Learned estimates of DFT results for possibly hypothetical materials (not first-principles results)

- B2S3 (Ama2), (010) surface, from the bulk band edges: ML-r2SCAN VBM depth below vacuum 6.01 eV
- Cd1 Ho2 Nb4 (P4̄m2), (111) slab: ML-r2SCAN surface energy per unit area 1.56 J m-2
- largely disordered Pb₃Ni on an a-HfSiO₄ substrate, with 4.5 O/nm² at the interface: ML-r2SCAN (remark: a learned potential made the glass; this method failed a lab check) effective workfunction Φ_eff 4.83 eV
- Ag2 Ca1 S4 Si1 (I222), Ag–S antisite pair, charge: 0: ML-r²SCAN+rVV10 site-exchange energy for two neighboring atoms 2.56 eV
- bilayer VAgP2Se6: ML-r²SCAN+rVV10 (remark: this method failed a lab check) separation energy per unit area 0.263 J m-2
- ordered Cd₀.₇₅Zn₀.₂₅Te (P4̄3m), Li-on-Zn substitution: ML-HSE06 (remark: further charges may be stable) E(0/−1) - E_VBM 0.06 eV
- β-Al1.25In0.25Ga0.5O3/β-AlIn0.25Ga0.75O3 on β-Al1.5Ga0.5O3(010): an ML model of a dielectric-dependent hybrid with spin–orbit coupling (remark: this method failed a lab check) conduction band offset of β-AlIn₀.₂₅Ga₀.₇₅O₃ with respect to β-Al₁.₂₅In₀.₂₅Ga₀.₅O₃ -0.14 eV
- film of Ca₄Sb₂O(001) on Ag₂O(100), coincidence cell 2: ML-r²SCAN+rVV10 with HSE06 band edges valence band offset of Ca₄Sb₂O with respect to Ag₂O 1.09 eV